# Learned estimates of DFT results (not first-principles results)

When Ga2Sr3S6 [Pc] is calculated with ML-HSE06, the formation energy per atom is -1.64 eV per atom. When TlCdBr2F [P21/m] is calculated with ML-r²SCAN+rVV10, the effective mass of holes is 1.69 m₀. When the (11-20) surface of Li2MgAs [P63/mmc] is calculated with ML-r2SCAN, the r²SCAN adsorption energy of OH is -2.20 eV. We ran ML-r2SCAN on Ca2Mo2SeS7 [R-3m] and found that its effective mass of holes is 1.76 m₀. When AlInAu2Te4 [C2/m] is calculated with ML-HSE06, the predicted energy gap is 0.28 eV. We ran ML-r²SCAN+rVV10 on amorphous 67.4SnO2-27.4ZnO-5.3In2O3 (mol%) (remark: a learned potential made the glass) and found that its ΔE_f is -1.72 eV per atom. When NiHfSi2 [Cmcm] is calculated with ML-r²SCAN, quasi-harmonic to first order, the mean linear thermal expansion coefficient at 300 K from r2SCAN is 8.8 ppm/°C. When a (110) slab of SiTe2 [P21/c] (from the bulk band edges) is calculated with ML-HSE06, the VBM depth below vacuum is 5.61 eV. We ran ML-r²SCAN+U on CrMnCoO4 [P4122] and found that its effective mass of holes is 4.1 m₀. We ran ML-PBEsol on a (0001) slab of SnZnSb2 [R32] and found that its work function is 4.51 eV. We ran ML-r²SCAN+rVV10 on C8Cs6N2O4 [C2221] and found that its modulus of rigidity (G) is 7.1 GPa. When the Cl_{O} defect in Al4SiO8 [C2/m] (growth conditions most conducive to defect formation) is calculated with ML-r²SCAN with HSE06 band edges (remark: further charges may be stable), the formation energy (E_F = E_g/2) is 2.03 eV. We ran ML-r²SCAN+rVV10 on amorphous 68TiO2-24TeO2-8GeO2 (mol%) (remark: a learned potential made the glass) and found that its Young's modulus is 85 GPa. We ran ML-r²SCAN+rVV10 on Ga2MgI8 [C2/m] and found that its effective mass of holes is 1.79 m₀. When K3SbS3 [P213] is calculated with ML-r2SCAN, the static k value is 8.0. When amorphous As35Ga10Al6Se49 is calculated with ML-r²SCAN+D3 (remark: a learned potential made the glass), the predicted band gap excluding tail states is 1.63 eV. We ran ML-r2SCAN on a (20-25) slab of Ti5CS4 [R-3m] and found that its work function is 3.64 eV. When GaZnMg30O32 [P4/mmm] is calculated with ML-HSE06, the predicted energy gap is 1.44 eV. When N on O's site in Sr2GaTaO6 [I4/m] is calculated with ML-DD-RSH-CAM (remark: further charges may be stable), the acceptor ionization energy (0/-) is 2.67 eV. We ran ML-r2SCAN on amorphous Si90O10 (2.284 g/cm3) (remark: a learned potential made the glass) and found that its static dielectric constant ε_0 is 15.1. When a (111) slab of Cu2P2S7 [C2/c] (from the bulk band edges) is calculated with ML-HSE06, the VBM depth below vacuum is 6.38 eV. When a Re (0001) coating on Ca-ended CaZrO3 (010) (orthorhombic perovskite structure) is calculated with ML-r²SCAN+rVV10 with HSE06 band edges, the φ_Bn is 1.76 eV. We ran ML-r²SCAN+U on In2Ba2O5 [Ama2] and found that its effective mass of holes is 1.03 m₀. When NbAlCa2O6 [P21/m] is calculated with ML-r2SCAN, the electron effective mass is 1.44 m₀. When bilayer Li2SO3 is calculated with ML-r²SCAN+rVV10 (remark: this method failed a lab check), the work of separation W_sep is 0.253 J m-2. We ran ML-r2SCAN on NbZr14Ti [Amm2] and found that its formation energy per atom is 0.07 eV per atom. We ran ML-r2SCAN on a neutral S vacancy in V2S [P-3m1] (S-rich) and found that its ΔE_f is 3.62 eV. When GaSb/In0.25Ga0.75Sb on In0.25Al0.75Sb(001) is calculated with ML-HSE06 + spin-orbit coupling (remark: this method failed a lab check), the electron barrier from GaSb into In0.25Ga0.75Sb is -0.07 eV. We ran ML-r2SCAN on a (010) slab of HgAg2GeS4 [Pmn21] (from the bulk band edges) and found that its VBM depth below vacuum is 5.62 eV. We ran ML-r²SCAN+rVV10 on CsAgThF6 [Ima2] and found that its effective mass of holes is 15.0 m₀. When the Cd0.9375Mg0.0625Se0.5625Te0.4375–Hg0.5Mg0.5Se0.625Te0.375 heterointerface, (110) orientation, at the in-plane lattice constant of GaSb is calculated with ML-HSE06 + spin-orbit coupling (remark: this method failed a lab check), the electron barrier from Cd0.9375Mg0.0625Se0.5625Te0.4375 into Hg0.5Mg0.5Se0.625Te0.375 is -0.20 eV. We ran ML-r²SCAN+rVV10 with HSE06 band edges on Pm-3m PdCu3(100) on C2/c BiVO4(010) (remark: this method failed a lab check) and found that its φ_Bn is 0.37 eV.